## RbB<sub>3</sub>O<sub>5</sub> (space group P2<sub>1</sub>2<sub>1</sub>2<sub>1</sub>), at a temperature of 300 K
ML-r²SCAN results
percentage of lattice thermal conductivity from wave-like tunnelling: 26.5

## Sr<sub>2</sub>CaAl<sub>2</sub>P<sub>4</sub> (space group C2/m), at a temperature of 300 K
ML-r²SCAN results
percentage of lattice thermal conductivity from wave-like tunnelling: 4.1

## MgAl<sub>2</sub>I<sub>8</sub> (space group C2/m), at a temperature of 300 K
ML-r²SCAN+rVV10 results
percentage of lattice thermal conductivity from wave-like tunnelling: 16.1

## AgAlGeTe4 (space group I-4), at 300 K
ML-r²SCAN+rVV10 results
percentage of lattice thermal conductivity from wave-like tunnelling: 1.9